Neither calculated nor measured, every value below is a machine-learned model's estimate of what the named method would find. Some random noise has been added.

Next is Ir(111) on Ru-ended RuSi(111) (caesium chloride structure) with 4.6 atoms of Cl per square nanometre between them (remark: not checked against measurements), where ML-r2SCAN puts the relaxed film-substrate work of separation at 0.39 J/m2.
Based on ML-r2SCAN, the solute segregation energy (energy with the dopant at its preferred interface site less that with it in the semiconductor) for the Ni_i defect at the interface that Si(001) forms with amorphous CaO (remark: an idealized interface; a learned potential made the glass) is estimated at -0.2 eV.
For amorphous SnO2 on Si(001) with Bi at a site normally held by Si at the interface (remark: an idealized interface; a learned potential made the glass), the best-site segregation energy expected from ML-r2SCAN is -1.05 eV.
Q: What is the ML-HSE06 pair binding strength (energy by which the neutral pair lies below its separate neutral constituents) for the nearest-neighbour configuration of the Ta_i defect and a single vacancy in Si? A: 3.06 eV.
Using ML-r2SCAN, we find that the segregation energy (minimum dopant energy over interface sites minus its energy within the semiconductor) for the Hf_i defect at the interface between W and Si(001) (remark: an idealized interface) is -2.5 eV.
The ML-r2SCAN value of the interfacial segregation energy for substitutional P on the Ge site at an interface site in the C49-TiSi2/Ge(001) stack (remark: an idealized interface) is -1.9 eV.
